* Ca₁₂MgAl₂Zn₉Ag₆ in P4/mmm: ML-r2SCAN, from the Fermi surface average unscreened plasma frequency 4.41 eV
* Rb₃Ca₂SbO₆ in P1̄: ML-DFT (r2SCAN) electron band mass 0.45 m₀